Machine-learning estimates, not calculations

Compound; Method; Remark; Result
AgMg(110) on In2O3(01−12) (corundum structure); ML-predicted r2SCAN+rVV10; this method failed a lab check: a work of adhesion's change between two substrates; work of interfacial separation per unit area 1.83 J/m^2
Pm-3m TmMg(110) on R-3 CaSnO3(01-12); ML-predicted r2SCAN+rVV10; this method failed a lab check: work of separation; interface separation energy 2.85 J/m^2
LuIr2(110)/Cu(100) interface; ML-predicted r2SCAN+rVV10; -; interface separation energy 3.98 J/m^2
Cmcm CrB(010) on P4/nmm SmSF(001); ML-predicted r2SCAN+rVV10; this method failed a lab check: work of separation; interface separation energy 2.01 J/m^2
OsAs2(010)/CaS(100) interface; ML-predicted r2SCAN+rVV10; -; interface separation energy 0.4 J/m^2
VTc(100)/MgBe2N2(0001) interface; ML-predicted r2SCAN+rVV10; this method failed a lab check: work of separation; interface separation energy 2.01 J/m^2
Hf2S(0001)/Ca2Ge(001) interface; ML-predicted r2SCAN+rVV10; this method failed a lab check: work of separation; interface separation energy 1.92 J/m^2
Cr2AlC(0001)/Ni3Si(111) interface; ML-predicted r2SCAN+rVV10; -; interface separation energy 5.19 J/m^2
Ibam Ti6Ge5(011) on Pm-3m NiAl(110); ML-predicted r2SCAN+rVV10; -; interface separation energy 2.96 J/m^2
Na(111)/cubic GeTe(100) interface; ML-predicted r2SCAN+rVV10; this method failed a lab check: work of separation; interface separation energy 0.76 J/m^2
NbAs(103)/YGe(010) interface; ML-predicted r2SCAN+rVV10; -; interface separation energy 1.91 J/m^2
LaRh(001)/LaOF(001) interface; ML-predicted r2SCAN+rVV10; this method failed a lab check: work of separation; interface separation energy 1.21 J/m^2
NiAs(10-11)/PtAl(111) interface; ML-predicted r2SCAN+rVV10; -; interface separation energy 2.78 J/m^2
Yb(111)/CuTe(001) interface; ML-predicted r2SCAN+rVV10; -; interface separation energy 1.39 J/m^2
Bi2Ru2O7(111)/Nb3Ge(111) interface; ML-predicted r2SCAN+rVV10; -; interface separation energy 3.7 J/m^2
Imm2 Cu2SnTe3(101) on Pnma SrZnO2(001); ML-predicted r2SCAN+rVV10; this method failed a lab check: work of separation; interface separation energy 0.81 J/m^2
YGe3(001)/MgAl2Se4(0001) interface; ML-predicted r2SCAN+rVV10; this method failed a lab check: work of separation; interface separation energy 0.41 J/m^2
YPd3(100)/VN(100) interface; ML-predicted r2SCAN+rVV10; -; interface separation energy 2.45 J/m^2
4H SiC(11-20)/HfS3(001) interface; ML-predicted r2SCAN+rVV10; -; interface separation energy 0.66 J/m^2
CaBr2(110)/ScPdSb(110) interface; ML-predicted r2SCAN+rVV10; -; interface separation energy 0.64 J/m^2
PrB6(111)/hexagonal La(0001) interface; ML-predicted r2SCAN+rVV10; -; interface separation energy 2.23 J/m^2
Cr(100)/Na2PtO2(010) interface; ML-predicted r2SCAN+rVV10; this method failed a lab check: work of separation; interface separation energy 1.87 J/m^2
LaRh2(100)/Sb2Te3(0001) interface; ML-predicted r2SCAN+rVV10; this method failed a lab check: work of separation; interface separation energy 1.81 J/m^2
GdScO3(001)/CaZrO3(001) interface; ML-predicted r2SCAN+rVV10; -; interface separation energy 3.25 J/m^2